Surrogate-model predictions

We ran ML-estimated r2SCAN+rVV10 on Pnma ZrPtGe(001) on I4/mmm HfH2(101) and found that its ideal work of separation is 2.65 J m-2. We ran ML-estimated r2SCAN+rVV10 on a P6$_{3}$/mmc Re(0001)/R$\bar{3}$m RbHoS$_{2}$(0001) stack (remark: this method failed a lab check: work of separation) and found that its ideal work of separation is 0.38 J m-2. When a P6$_{3}$/mcm Hf$_{5}$Si$_{3}$(10$\bar{1}$0)/P6$_{3}$/mcm Hf$_{5}$Al$_{3}$N(10$\bar{1}$0) stack is calculated with ML-estimated r2SCAN+rVV10, the ideal work of separation is 4.51 J m-2. We ran ML-estimated r2SCAN+rVV10 on a Fd$\bar{3}$m LaMg$_{2}$(111)/Fm$\bar{3}$m Ag(100) stack and found that its ideal work of separation is 2.15 J m-2.